crystal & symmetry & functional & result \\
\hline
trigonal CaCl6RbSc & P-31c & ML-r²SCAN+rVV10 & estimated least direct gap with spin-orbit coupling 4.63 eV \\
tetragonal Hf4N2O5 & I4cm & ML-r2SCAN & gap slope with pressure -1 meV/GPa \\
MgBe3Te4 & Pmc21 & ML-r2SCAN & r2SCAN gap without the coupling 2.49 eV \\
orthorhombic B4CaCr & Immm & ML-r2SCAN & mean sound speed 7.11 km/s \\
orthorhombic Fe2Ga4K6S22U3 & P222_1 & ML-r²SCAN+rVV10 shifted to the HSE06 gap & birefringence at long wavelengths 0.31 \\
orthorhombic LaSrZn3 & Cmcm & ML-r2SCAN & states at Fermi level with spin-orbit coupling 0.85 per eV per atom \\
rhombohedral Cs3Cu5Ni5P10Se2 & R3m & ML-r2SCAN & absorption of a small sphere in water (400 to 700 nm) 15.8 μm²/μm³ \\
monoclinic CrCu5Ge & Pm & ML-r2SCAN & interband ε2 (2 eV) 21.7 \\